Machine-learning estimates, not calculations

## In2O3 [Ia-3], P_O–V_O complex carrying total charge +1, bixbyite
estimated r2SCAN results
long-range migration barrier: 2.31 eV